Values estimated by a neural network for known or invented materials:

With ML-DFT (r2SCAN), we obtain for crystalline Hf3Y on top of amorphous HfSiO4, with 4.5 interfacial O atoms per nm² (remark: a learned potential made the glass; this method failed a lab check) a Φm,eff of 3.73 eV. Calculations on a-Si0.64Al0.2Y0.16OxNy (N/(N+O) = 0.05) with an ML model of a learned potential yield a mass density of 2.84 g/cm3. With ML-r²SCAN+rVV10 with HSE06 band edges, we obtain for P63/mmc Cr2AlC(10-10) on Fm-3m Rb2O(111) (remark: this method failed a lab check) a ΦBn of 1.93 eV. With ML-r²SCAN with HSE06 band edges, we obtain for silicon replacing arsenic in TaRuAs (F-43m) (remark: further charges may be stable) a (-1/0) acceptor level above the valence band of 0.00 eV. With ML-DFT (r2SCAN), we obtain for the (110) facet of CaZnF4 (C2/c) (from the bulk band edges) an ionization potential of 7.63 eV. With ML-r²SCAN and HSE06, we obtain for Sr2NiF6 (Cmce) a high-frequency dielectric constant ε∞ of 2.22. Calculations on CuRhF5 (C2/c) with ML-hybrid DFT (HSE06) yield an estimated band gap Eg of 3.10 eV. Calculations on Zr on Y's site in Y2O3 (P-3m1) with ML-r²SCAN with HSE06 band edges (remark: further charges may be stable) yield a (0/+1) donor level above the valence band of 4.97 eV. With ML-r²SCAN+rVV10, we obtain for Zr6CdCu2Te4S8 (Pnma) an estimated band gap Eg of 0.00 eV. With ML-r²SCAN+rVV10, we obtain for SnIn10Se10 (Pbam) an estimated band gap Eg of 0.08 eV. With ML-DFT (r2SCAN), we obtain for the (001) surface of Tb3AgGa (Cmcm) a WF of 3.32 eV. With ML-DFT (r2SCAN), we obtain for a dilute Te solute in Zr (P63/mmc) a ΔH_sol (elemental solute reference) of -1.09 eV.